Estimates for ideal, clean interfaces

When trigonal HfS2(0001) covered by α-Al(111) is calculated with ML-predicted r2SCAN+rVV10 (remark: this method failed a lab check: work of separation), the work per unit area to separate the interface into two free surfaces is 0.5 J/m². When cubic BaSnO3(100) covered by orthorhombic PtGeSe(010) is calculated with ML-predicted r2SCAN+rVV10, the work per unit area to separate the interface into two free surfaces is 0.6 J/m². When rhombohedral GeTe(11-20) covered by cementite-type Cr3C(001) is calculated with ML-predicted r2SCAN+rVV10 (remark: this method failed a lab check: work of separation), the work per unit area to separate the interface into two free surfaces is 2.8 J/m². We ran ML-predicted r2SCAN+rVV10 on Ti(0001)/Ti-terminated Ti2GaC(0001) (211 MAX type) (remark: this method has passed no lab check, and failed one on pairs that react) and found that its reversible work per unit area to separate the interface into two free surfaces is 4.4 J/m². We ran ML-predicted r2SCAN+rVV10 on tetragonal CuAlS2(110) covered by rhombohedral KSmS2(0001) and found that its work per unit area to separate the interface into two free surfaces is 0.3 J/m². We ran ML-predicted r2SCAN+rVV10 on cubic LiCl(100) covered by hexagonal TiB2(0001) (remark: this method failed a lab check: work of separation) and found that its work per unit area to separate the interface into two free surfaces is 0.9 J/m². We ran ML-predicted r2SCAN+rVV10 on cubic HfPdSn(100) covered by cubic LaSb(100) (remark: this method failed a lab check: work of separation) and found that its work per unit area to separate the interface into two free surfaces is 2.2 J/m². When B35 CoSn(10-10) covered by hexagonal Nb2AlC(0001) is calculated with ML-predicted r2SCAN+rVV10, the work per unit area to separate the interface into two free surfaces is 4.5 J/m². We ran ML-predicted r2SCAN+rVV10 on P2/c MgWO4(110) on Pm-3m CsCl(110) and found that its work per unit area to separate the interface into two free surfaces is 0.4 J/m². When chalcopyrite MgGeP2(101) covered by hexagonal WN(10-10) is calculated with ML-predicted r2SCAN+rVV10 (remark: this method failed a lab check: work of separation), the work per unit area to separate the interface into two free surfaces is 1 J/m². When Sr(001) on Mo2N(100) (anti-anatase structure) is calculated with ML-predicted r2SCAN+rVV10 (remark: this method has passed no lab check, and failed one on pairs that react), the reversible work per unit area to separate the interface into two free surfaces is 1.5 J/m². When cubic HoTl(110) covered by rhombohedral Ni3C(11-23) is calculated with ML-predicted r2SCAN+rVV10, the work per unit area to separate the interface into two free surfaces is 3.3 J/m². When hexagonal InN(10-10) covered by B1 MgO(100) is calculated with ML-predicted r2SCAN+rVV10, the work per unit area to separate the interface into two free surfaces is 1.2 J/m². We ran ML-predicted r2SCAN+rVV10 on tetragonal AgGaS2(110) covered by tetragonal TlInSe2(110) and found that its work per unit area to separate the interface into two free surfaces is 0.9 J/m². When P-6m2 WN(0001) on Pnma TcP3(100) is calculated with ML-predicted r2SCAN+rVV10 (remark: this method failed a lab check: work of separation), the work per unit area to separate the interface into two free surfaces is 4.2 J/m². When cubic NbC(100) covered by hexagonal HfB2(10-11) is calculated with ML-predicted r2SCAN+rVV10, the work per unit area to separate the interface into two free surfaces is 2.9 J/m². When cubic CoCr2O4(100) covered by cubic BaSnO3(100) is calculated with ML-predicted r2SCAN+rVV10, the work per unit area to separate the interface into two free surfaces is 2.1 J/m². When inverse perovskite Ti3InN(100) covered by cubic TbHg(100) is calculated with ML-predicted r2SCAN+rVV10, the work per unit area to separate the interface into two free surfaces is 2.7 J/m². When P6/mmm YSi2(10-10) on P-4m2 CdZnTe2(001) [zincblende (100)] is calculated with ML-predicted r2SCAN+rVV10 (remark: this method failed a lab check: work of separation), the work per unit area to separate the interface into two free surfaces is 0.6 J/m². When cubic Si(110) covered by cubic ZrB12(110) is calculated with ML-predicted r2SCAN+rVV10 (remark: this method failed a lab check: work of separation), the work per unit area to separate the interface into two free surfaces is 3.9 J/m². We ran ML-predicted r2SCAN+rVV10 on 1:2 ordered perovskite Ba3MgNb2O9(0001) covered by palmierite-type Sr3V2O8(0001) and found that its work per unit area to separate the interface into two free surfaces is 1.8 J/m². We ran ML-predicted r2SCAN+rVV10 on β-Ta2N(0001) covered by orthorhombic CaAg(010) and found that its work per unit area to separate the interface into two free surfaces is 2.3 J/m². We ran ML-predicted r2SCAN+rVV10 on tetragonal FeNi(101) covered by face-centered cubic Pd(110) and found that its work per unit area to separate the interface into two free surfaces is 3.8 J/m². When cubic KCl(100) covered by orthorhombic V3B4(112) is calculated with ML-predicted r2SCAN+rVV10 (remark: this method failed a lab check: work of separation), the work per unit area to separate the interface into two free surfaces is 0.5 J/m².